Machine-learning estimates, not calculations

{"compound": "ZnAl2Se4(100)/ZnSb(100) stack", "method": "ML-r2SCAN+rVV10", "ideal work of separation (W_sep) [J/m²]": 0.3}